Estimated by a model fitted to DFT

[surrogate r²SCAN+rVV10] KI(110) deposited on BaBiO3(111): ideal work of separation (W_sep) = 0.39 J m-2